Machine-learning estimates, not calculations

Within ML-estimated r2SCAN+rVV10, C2/m CoGe(001) on Fd-3m HfMo2(100) is found to have a work of separation (WoS) of 4.91 J/m2.

the MgAg(100)/Mo<sub>3</sub>Te<sub>4</sub>(10-11) interface was studied in ML-estimated r2SCAN+rVV10, where its work of separation (WoS) equals 1.26 J/m2.

Within ML-estimated r2SCAN+rVV10, Fm-3m Co2FeAl(111) on Pnma PdGe(011) is found to have a work of separation (WoS) of 3.2 J/m2.

Within ML-estimated r2SCAN+rVV10, I41/amd Sn(101) on P4/mbm Nb3B2(110) is found to have a work of separation (WoS) of 3.31 J/m2.

the KO(110)/SrO(100) interface was studied in ML-estimated r2SCAN+rVV10, where its work of separation (WoS) equals 0.43 J/m2.

the Ti(10-10)/TiAl(110) interface was studied in ML-estimated r2SCAN+rVV10, where its work of separation (WoS) equals 3.77 J/m2.

Within ML-estimated r2SCAN+rVV10, the SrSb<sub>2</sub>O<sub>6</sub>(10-12)/rhombohedral LaAlO<sub>3</sub>(01-12) interface is found to have a work of separation (WoS) of 2.09 J/m2.

the Li(110)/cubic CuI(111)B interface was studied in ML-estimated r2SCAN+rVV10 (remark: this method failed a lab check: work of separation), where its work of separation (WoS) equals 0.97 J/m2.

Within ML-estimated r2SCAN+rVV10, Fm-3m Ac(111) on R-3m RbHoO2(10-11) (remark: this method failed a lab check: work of separation) is found to have a work of separation (WoS) of 0.92 J/m2.

the Pt<sub>3</sub>Si(110)/Ca(100) interface was studied in ML-estimated r2SCAN+rVV10, where its work of separation (WoS) equals 2.9 J/m2.

Within ML-estimated r2SCAN+rVV10, the Rh(100)/YB<sub>12</sub>(100) interface is found to have a work of separation (WoS) of 5.85 J/m2.

the IrGe(011)/SnTe(100) interface was studied in ML-estimated r2SCAN+rVV10 (remark: this method failed a lab check: work of separation), where its work of separation (WoS) equals 1.34 J/m2.

Within ML-estimated r2SCAN+rVV10, the CuAl(10-1)/Fe(110) interface is found to have a work of separation (WoS) of 3.38 J/m2.

the BaAg<sub>5</sub>(11-21)/Tm(0001) interface was studied in ML-estimated r2SCAN+rVV10, where its work of separation (WoS) equals 2.26 J/m2.

the HfH<sub>2</sub>(101)/ZrTe(10-11) interface was studied in ML-estimated r2SCAN+rVV10, where its work of separation (WoS) equals 1.97 J/m2.

Within ML-estimated r2SCAN+rVV10, P6/mmm TaB2(10-12) on I41/amd GdVO4(100) (remark: this method failed a lab check: work of separation) is found to have a work of separation (WoS) of 1.78 J/m2.